Surrogate-model predictions

When tetragonal CrO2 (101) deposited on W (110) (Im-3m) is calculated with ML-r2SCAN+rVV10, the work of separation per unit area is 3.65 J m-2.
When hexagonal Hf (0001) deposited on cubic La (111) is calculated with ML-r2SCAN+rVV10, the work of separation per unit area is 2.58 J m-2.
We ran ML-r2SCAN+rVV10 on cubic ScNi2 (111) deposited on cubic Ni3Ge (111) and found that its work of separation per unit area is 4.15 J m-2.
When C2/m Nb6C5(110) on Pnma Cr3C(010) is calculated with ML-r2SCAN+rVV10, the work of separation per unit area is 5.93 J m-2.